All results below come from a machine-learned surrogate that estimates what the named method would give; none is a calculation or measurement. Some random noise has been added.

According to ML-estimated HSE06, the neutral-pair binding energy (positive when the pair is more stable than its separate neutral parts) for La occupying one Ge site as a nearest neighbour of one B atom in place of a host Si atom in SiGe equals about 1.0 eV.
The value we adopt for the ML-estimated HSE06 defect binding energy (pair and separate parts all uncharged, positive means bound) of the nearest-neighbour pair of the Se_N substitutional defect and one vanadium atom in an interstitial position in Si3N4 is -0.18 eV.
Result for an overlayer of TiN(001) on BaO-ended cubic perovskite-type BaTiO3(001) with S at an areal density of 3.8 nm^-2 at the buried interface (remark: this method failed a lab check: a work of adhesion's change between two substrates), ML-estimated r2SCAN+rVV10 level, impurity-modified work of separation: 0.49 J/m2.
Density functional theory with ML-estimated HSE06 puts the pair binding strength (energy by which the neutral pair lies below its separate neutral constituents) for the nearest-neighbour configuration of interstitial O and a single O interstitial in bixbyite Sc2O3 at 0.10 eV.
The ML-estimated HSE06 value of the pair binding energy for Sb occupying one O site next to interstitial Ru in anatase TiO2 (remark: all defects neutral) is 1.7 eV.
In this work, the relaxed work of separation for a layer of Al(001) on a substrate of ζ-Fe2N-type Mo2C(110) with a sheet density of 1.0e15 N atoms per cm² sandwiched between them (remark: not checked against measurements) at the ML-estimated r2SCAN level is 2.26 J/m2.
For the work of separation after relaxation for the Cd(0001)/SnO(001) (litharge structure) interface after the addition of Mn at a coverage of 0.87 ML (remark: this method failed a lab check: a work of adhesion's change between two substrates), the ML-estimated r2SCAN+rVV10 value is about 1.1 J/m².
The ML-estimated HSE06 prediction for the binding energy (neutral pair relative to its separate neutral parts, positive if bound) of an extra Ta atom between lattice sites as a nearest neighbour of substitutional Ta on the Si site in silicon is 1.51 eV.
Property: neutral binding energy (referenced to the two isolated neutral defects, positive if pairing is favoured); system: the Hf_i defect with the P_Si substitutional defect as its nearest neighbour in SiGe, ordered as zinc blende (the real alloy is random); ML-estimated HSE06 value: about 0.9 eV.
Using ML-estimated HSE06, we find that the total vacancy-dopant binding energy for the dopant-decorated vacancy P2S2V in germanium (remark: all defects neutral) is about 7.4 eV.
For SiC (F-43m) containing O at an interstitial site and the Ti_Si substitutional defect as nearest neighbours, the neutral-pair binding energy (positive when the pair is more stable than its separate neutral parts) expected from ML-estimated HSE06 is 1.51 eV.
ML-estimated r2SCAN | substitutional Ge on the Si site at the interface of ErSi on Si(110) (remark: an idealized interface) | interface segregation energy (referenced to the dopant inside the semiconductor, negative if the best interface site attracts it) | 0.0 eV
